# Properties predicted by machine learning for real and hypothetical materials (not simulated directly)

a BeS (110) [F-43m]/InGaO<sub>3</sub> (11-20) [P6<sub>3</sub>/mmc] stack was studied in ML-r2SCAN+rVV10 with HSE06 band edges, where its valence-band offset (film minus the substrate) equals 1.8 eV. LiF (100) [Fm-3m]/TiSe<sub>2</sub> (0001) [P-3m1] was studied in ML-r2SCAN+rVV10 (remark: this method failed a lab check), where its work of interfacial separation equals 0.3 J/m^2. amorphous Hf0.8Si0.2O1.71N0.19 on 4H-SiC was studied in ML-r2SCAN with hybrid band edges (remark: a learned potential made the glass; this method failed a lab check), where its conduction band offset (barrier for electrons) equals 1.0 eV. Within ML-r2SCAN+rVV10, a film of Pb (111) on rhombohedral MoB2-structured MoB<sub>2</sub> (10−14) (remark: this method failed a lab check) is found to have a work of separation (WoS) of 1.6 J/m^2. RbI (100) [Fm-3m]/Na<sub>2</sub>O (111) [Fm-3m], coincidence cell 3 was studied in ML-r2SCAN+rVV10 (remark: this method failed a lab check), where its work of interfacial separation equals 0.2 J/m^2. Within ML-r2SCAN+rVV10, Ba<sub>2</sub>Sr<sub>5</sub>B<sub>4</sub>S<sub>13</sub> in P4/n is found to have an effective mass of a hole (m*<sub>h</sub>) of 2.4 m0. Within ML-r²SCAN, the (21-30) surface of Ir<sub>7</sub>Sn<sub>4</sub>Be<sub>3</sub> in P6<sub>3</sub>/m is found to have a WF of 4.7 eV. Within ML-r2SCAN+rVV10, a-Ba<sub>28</sub>Ta<sub>12.6</sub>O<sub>59.4</sub> (remark: a learned potential made the glass) is found to have an energy of formation ΔE<sub>f</sub> of -3.2 eV atom⁻¹. Within ML-r2SCAN with HSE06 band edges, a P-site vacancy in Zn<sub>2</sub>Si<sub>2</sub>SbP<sub>3</sub> in C2 (remark: further charges may be stable) is found to have a transition level ε(0/+1) measured from the VBM of 0.7 eV. a ScPt<sub>3</sub> contact on O-terminated diamond (110) was studied in ML-r²SCAN, where its interface energy equals 0.6 J/m^2. A (10$\bar{1}$7)-oriented surface of AgAl$_{2}$Yb in No. 166 was studied in ML-r²SCAN, where its WF equals 3.7 eV. Within ML-r²SCAN, Pr<sub>2</sub>Be<sub>2</sub>ZrO<sub>7</sub> in C2/m is found to have an electron effective mass m* of 1.1 m0. Within ML-r2SCAN+rVV10, TaPO<sub>4</sub> in bilayer form (remark: this method failed a lab check) is found to have an interlayer separation energy of 0.38 J/m^2. GdSi2 on AlN(0001) was studied in ML-r²SCAN, where its interface energy equals 1.2 J/m^2. Within ML-r2SCAN+rVV10, a-Al<sub>27.3</sub>Ti<sub>10.6</sub>O<sub>62.1</sub> (remark: a learned potential made the glass) is found to have an E-modulus of 152 GPa. Within ML-r²SCAN, a-Zn<sub>18.7</sub>Mg<sub>15</sub>In<sub>13.1</sub>O<sub>53.3</sub> (remark: a learned potential made the glass) is found to have a static relative permittivity of 13.